{"formula": "Zn2ScTlS5", "sg": "Cmc21", "case": "As on S's site, in the growth that favours it most", "xc": "ML-r2SCAN+rVV10 with HSE06 band edges", "remark": "further charges may be stable", "formation energy in the -1 charge state with the Fermi level at the valence band maximum [eV]": 2.4}
{"formula": "Sc₃AlTe₆", "sg": "Cmc2₁, No. 36", "case": "aluminum vacancy, in the growth limit that most favours this defect", "xc": "ML-r2SCAN+rVV10 with HSE06 band edges", "remark": "further charges may be stable", "formation energy in the -1 charge state with the Fermi level at the valence band maximum [eV]": 1.6}